# Values estimated by a neural network for real and hypothetical materials (not first-principles results)

Within ML-HSE06, K6OSe2 in No. 164 is found to have a birefringence magnitude of 0.018.

BaGeF6 (barium hexafluorogermanate) in No. 166 was studied in ML-HSE06, where its birefringence magnitude equals 0.024.